Approximate values: calculated results with some random noise added.

Approximate r2SCAN+rVV10 with HSE06 band edges predicts the valence-band offset (SnS minus PbI$_{2}$) for monolayer PbI$_{2}$ stacked on monolayer SnS (remark: this method failed a lab check: barrier for holes) to be about 1.74 eV.
At the approximate r2SCAN+rVV10 with HSE06 band edges level, the valence-band offset (PtSeTe minus PbO) for monolayer PbO stacked on monolayer PtSeTe (remark: this method failed a lab check: barrier for holes) is about 0.60 eV.
The approximate r2SCAN+rVV10 with HSE06 band edges number for the valence-band offset (MoSe$_{2}$ minus Mo$_{0.5}$W$_{0.5}$Se$_{2}$) of Mo0.5W0.5Se2 on MoSe2 (remark: this method failed a lab check: barrier for holes) is 0.0 eV.
The valence-band offset (PtSeTe minus BiI$_{3}$) obtained with approximate r2SCAN+rVV10 with HSE06 band edges for monolayer BiI$_{3}$ stacked on monolayer PtSeTe (remark: this method failed a lab check: barrier for holes) is 2.37 eV.
For reference, the approximate r2SCAN+rVV10 with HSE06 band edges valence-band offset (PtTe$_{2}$ minus Mo$_{0.5}$W$_{0.5}$S$_{2}$) for Mo0.5W0.5S2 on PtTe2 (remark: this method failed a lab check: barrier for holes) is 1.58 eV.
In approximate r2SCAN+rVV10 with HSE06 band edges, the valence-band offset (HfSeS minus LaOCl) associated with monolayer LaOCl stacked on monolayer HfSeS (remark: this method failed a lab check: barrier for holes) is 1.60 eV.
The approximate r2SCAN+rVV10 with HSE06 band edges value of the valence-band offset (ZrS$_{2}$ minus Mo$_{0.25}$W$_{0.75}$S$_{2}$) for monolayer Mo$_{0.25}$W$_{0.75}$S$_{2}$ stacked on monolayer ZrS$_{2}$ (remark: this method failed a lab check: barrier for holes) is -1.2 eV.
